Task: estimate the ML-r²SCAN+U result for MgWO$_3$F$_2$ (space group Cmcm) (remark: without LO-TO splitting).
Answer: highest Γ-point phonon frequency 1002 1/cm

Q: What does ML-DFT (r2SCAN) give for amorphous Si77Mg23 oxynitride with 32% N (remark: a learned potential made the glass)?
A: The estimated band gap including tail states is 3.50 eV.

Q: What does ML-r²SCAN with HSE06's shift give for amorphous Si$_{39}$Te$_{41}$Se$_{20}$ (remark: a learned potential made the glass; this method failed a lab check)?
A: The estimated Tauc band gap is 1.50 eV.

Task: estimate the ML-r²SCAN+U on a learned potential's paths result for O migration by the vacancy mechanism in PO2 (space group Pnma) (path: the easiest).
Answer: migration energy 0.68 eV

Q: What does ML-r²SCAN with HSE06 band edges give for the Bi self-interstitial in Bi$_2$ZnS$_4$ (space group Pnma) (at the allowed chemical potentials that minimize its formation energy) (remark: further charges may be stable)?
A: The defect formation energy with E$_F$ halfway between the VBM and CBM is 0.91 eV.

Task: estimate the ML-DFT (r2SCAN) result for one ruthenium and one oxygen atom with their lattice sites swapped in Ti$_6$BiRu$_3$O$_2$ (space group P4/mbm) (charge: 0).
Answer: formation energy of a pair of neighbouring anti-site defects 1.55 eV

Task: estimate the ML-hybrid DFT (HSE06) result for CoCrSb2 (space group I-42d).
Answer: estimated band gap 0.00 eV

Q: What does ML-DFT (r2SCAN) give for Sr2Mg3AlGa (space group F-43m)?
A: The B$_0$ is 35.5 GPa.

Q: What does ML-r²SCAN+rVV10 give for amorphous La$_{41}$Sb$_{14}$Te$_{45}$ (remark: a learned potential made the glass)?
A: The mass per unit volume is 6.05 g/cm³.

Q: What does ML-r²SCAN+rVV10 give for Y3Tm6Te4Se8 (space group P2/m)?
A: The Drude plasma energy ħΩ_p is 2.74 eV.

Task: estimate the ML-r²SCAN with HSE06 band edges result for La2Sb on CdTe(001) (remark: this method failed a lab check).
Answer: barrier height Φ$_{Bn}$ -0.19 eV

Task: estimate the ML-r²SCAN+rVV10 result for 1L-PdS$_2$/Mo (110).
Answer: unrelaxed work of adhesion 4.59 J m-2